Surrogate-model predictions

Crystal; Functional; Remark; Result
Sb (0001) in contact with rhenium diboride-structured ReB2 (11−20); ML-r²SCAN+rVV10; this method has passed no lab check, and failed one on pairs that react; ideal work of separation (W_sep) 1.91 J/m^2
Pm-3m Ba3SnO(110) on Fd-3m Ca2Nb2O7(110); ML-r²SCAN+rVV10; this method failed a lab check: work of separation; separation work 1.04 J/m^2
Pcca BiGaO3 (010) on P2/c YTaO4 (001); ML-r²SCAN+rVV10; -; separation work 0.41 J/m^2
R-3m Ba3V2O8 (01-15) on P6_3/mmc MgMoN2 (10-12); ML-r²SCAN+rVV10; -; separation work 1.19 J/m^2
Fm-3m Ir (100) on Fm-3m NaCl (110); ML-r²SCAN+rVV10; this method failed a lab check: work of separation; separation work 0.72 J/m^2
CuPd(110) on CaWO4(001) (scheelite structure); ML-r²SCAN+rVV10; this method failed a lab check: a work of adhesion's change between two substrates; ideal work of separation (W_sep) 0.65 J/m^2
Cccm SrGa2Te4 (010) on Fm-3m CaF2 (111); ML-r²SCAN+rVV10; -; separation work 0.31 J/m^2
Pbcn V2C (010) on Cmcm Hf3AlN (010); ML-r²SCAN+rVV10; -; separation work 4.24 J/m^2
Co (0001) in contact with rhenium diboride-structured ReB2 (11−20); ML-r²SCAN+rVV10; this method has passed no lab check, and failed one on pairs that react; ideal work of separation (W_sep) 4.61 J/m^2
Zr (0001) in contact with MnP-structured NiSi (111); ML-r²SCAN+rVV10; this method has passed no lab check, and failed one on pairs that react; ideal work of separation (W_sep) 4.26 J/m^2
Fm-3m Rh (100) on P6_3/mmc Ti3AlC2 (0001); ML-r²SCAN+rVV10; -; separation work 6.29 J/m^2
Fm-3m Rh (111) on Fm-3m KCl (100); ML-r²SCAN+rVV10; this method failed a lab check: work of separation; separation work 0.52 J/m^2
P63/mmc Os(10-10) on P63mc ZnO(10-10); ML-r²SCAN+rVV10; this method failed a lab check: work of separation; separation work 2.29 J/m^2
Fm-3m LaBi (100) on Fm-3m ScSb (100); ML-r²SCAN+rVV10; -; separation work 0.72 J/m^2
Pm-3m ZrRu(100) on Pnma SrY2O4(001); ML-r²SCAN+rVV10; this method failed a lab check: work of separation; separation work 2.06 J/m^2
P6_3/mmc Zn (10-10) on Pnma Ni2Si (101); ML-r²SCAN+rVV10; -; separation work 2.62 J/m^2
Fm-3m YH2 (111) on C2/c Nb2O5 (001); ML-r²SCAN+rVV10; this method failed a lab check: work of separation; separation work 1.66 J/m^2
I4/mcm TiSb2 (110) on P4_2/ncm AuBr (001); ML-r²SCAN+rVV10; this method failed a lab check: work of separation; separation work 0.96 J/m^2
P4_2/mnm MoO2 (101) on Pnma LaGaO3 (110); ML-r²SCAN+rVV10; this method failed a lab check: work of separation; separation work 2.04 J/m^2
Fm-3m Ir(110) on Ia-3 La2O3(110); ML-r²SCAN+rVV10; this method failed a lab check: work of separation; separation work 2.26 J/m^2
P63/mmc Mg(0001) on Pm-3m SrHg(111); ML-r²SCAN+rVV10; -; separation work 1.28 J/m^2
Pnma MoGe2 (001) on I4/m CsAgO (110); ML-r²SCAN+rVV10; this method failed a lab check: work of separation; separation work 0.74 J/m^2
I4/mmm Ca4As2O (001) on F-43m AlP (110); ML-r²SCAN+rVV10; -; separation work 0.73 J/m^2
Pm-3m ThRh3 (100) on R-3m NaHF2 (01-12); ML-r²SCAN+rVV10; this method failed a lab check: work of separation; separation work 0.44 J/m^2